These calculated values have been blurred a little, so none is exact

approximate HSE06 run on crystalline InGaZnO4, with Ga and Zn ordered in rows, Sn on Ga's site next to interstitial H finished: neutral complex dissociation energy = -0.26 eV
approximate HSE06 run on silicon, interstitial H next to interstitial O finished: position of the +1/-1 level above the VBM = 0.63 eV
approximate r2SCAN run on SiC, interstitially diffusing Ge carrying total charge +4, 3C finished: kinetic barrier to long-range diffusion (in all three dimensions) = 3.58 eV
approximate HSE06 run on beta-Si3N4 (space group P63/m), Al on Si's site next to interstitial H finished: binding energy (positive if they attract) (Fermi level at the conduction band's bottom) = -0.41 eV